Approximate values from a learned model.

| Formula | Symmetry | Functional | Constringence |
|---|---|---|---|
| AgBaCl₅Zn | No. 15 | ML-r2SCAN+rVV10 shifted to the HSE06 gap | 40 |
| AgF₆MgY | No. 1 | ML-r2SCAN shifted to the HSE06 gap | 79 |
| Cs₂F₃INi | No. 6 | ML-r2SCAN+rVV10 shifted to the HSE06 gap | 28 |
| BrCl₃I₂Rb₆ | No. 12 | ML-r2SCAN+rVV10 shifted to the HSE06 gap | 36 |
| InO₃Sc | No. 148 | ML-r2SCAN shifted to the HSE06 gap | 37 |
| C₇H₁₀ClNO₄S | No. 2 | ML-r2SCAN+rVV10 shifted to the HSE06 gap | 31 |
| H₅Li₅N₄O₂Si₁₀ | No. 5 | ML-r2SCAN+rVV10 shifted to the HSE06 gap | 12 |
| Cs₂F₆ScTl | No. 225 | ML-r2SCAN shifted to the HSE06 gap | 47 |
| ScAlTiO5 | Cm | ML-r2SCAN shifted to the HSE06 gap with spin–orbit coupling | 28 |
| F₃Sc | No. 221 | ML-r2SCAN shifted to the HSE06 gap | 78 |
| Li₆NiS₄ | No. 137 | ML-r2SCAN shifted to the HSE06 gap | 11 |
| C12H12Br2N2O3 | P-1 | ML-r2SCAN+rVV10 shifted to the HSE06 gap | 21 |
| Cu2TiF8 | C2/m | ML-r2SCAN shifted to the HSE06 gap | 39 |
| Ag₂F₆RbSc | No. 148 | ML-r2SCAN shifted to the HSE06 gap | 64 |
| Ag₁₇C₁₂NO₅Te | No. 2 | ML-r2SCAN+rVV10 shifted to the HSE06 gap | 8 |
| CaF₁₂P₂ | No. 115 | ML-r2SCAN shifted to the HSE06 gap | 125 |